Estimated by a model fitted to DFT

According to surrogate r2SCAN, interstitial As diffusion in ZnSe (F-43m) (zinc-blende, charge +1) has a kinetic barrier to long-range diffusion of 0.51 eV. According to ML-estimated HSE06, the Sc interstitial in charge state +3 in YF3 (orthorhombic) has a migration barrier of 1.98 eV. At the ML-predicted r2SCAN level, P migration by the vacancy mechanism in BeO (P63mc) (wurtzite, on O's site, paired with a vacancy of O, charge +1) shows a diffusion barrier of 3.13 eV. At the surrogate HSE06 level, Te_O–V_O pair with charge 0 in Al2O3 (θ-phase) shows a long-range migration barrier of 4.49 eV.